Rough figures, taken from calculations and perturbed at random

compound & space group & case & theory & remark & result \\
\hline
wurtzite AlN & - & one Si atom in place of a host Al atom adjacent to one S atom in place of a host N atom & approximate HSE06 & - & +2/+1 level relative to the VBM 4.07 eV \\
diamond & - & arsenic substituting for carbon paired with magnesium at a carbon site & approximate HSE06 & - & transition level above valence band (0/-1) 3.2 eV \\
wurtzite BeO & - & nearest-neighbor pair of F on the O site and a F_O substitution & approximate HSE06 & F_O–F_O(-3) may not be converged; F_O–F_O(-4) may not be converged; the host may rearrange around F_O–F_O(-4) & -3/-4 thermodynamic level (from VBM) 8 eV \\
monoclinic HfO2 & - & W on Hf's site next to a vacancy of Hf & approximate HSE06 & W_Hf–v_Hf(-4) may not be converged; W_Hf–v_Hf can rearrange into a lower defect & -3/-4 level relative to the VBM 4.61 eV \\
4H-SiC & - & Ga on Si's site next to interstitial C & approximate HSE06 & at or just beyond a band edge in HSE06 & ε(+3/+1) above the valence band maximum -0.12 eV \\
α-quartz SiO2 & - & substitutional zirconium on the silicon sublattice beside gallium at a silicon site & approximate HSE06 & - & transition level above valence band (0/-1) 1.55 eV \\
β-Ga2O3 & - & magnesium at a gallium site paired with nitrogen in place of one oxygen atom & approximate HSE06 & Mg_Ga–N_O(+1) is lower with its parts further apart; Mg_Ga–N_O(+1) has rearranged away from the named sites; the host may rearrange around Mg_Ga–N_O(+1) & location of ε(+3/+1) above the valence band edge 1.24 eV \\
CuAu-I ordered InGaAs2 & P-4m2 & single In vacancy immediately neighbouring one Zn atom in place of a host Ga atom, an ordered alloy & approximate HSE06 & Zn_Ga–v_In(0) can rearrange into a lower defect; the host may rearrange around Zn_Ga–v_In(0); the host may rearrange around Zn_Ga–v_In(-2); at or just beyond a band edge in HSE06 & 0/-2 thermodynamic level (from VBM) 0.75 eV \\